Predictions of a model fitted to DFT for materials that may not exist.

With ML-r2SCAN, we obtain for the (101) facet of PtRhMnTa (Pmmm, #47) a work function of 4.29 eV.
Calculations on the (221) facet of Al₆IrY₂ (C2/m, #12) with ML-r2SCAN yield a work function of 4.02 eV.
With ML-r2SCAN, we obtain for the (001) facet of PdCa₂O₄ (I4/mmm, #139) a work function of 4.51 eV.
With ML-r2SCAN, we obtain for the (110) surface of MnSiB (Cmcm) a work function of 4.77 eV.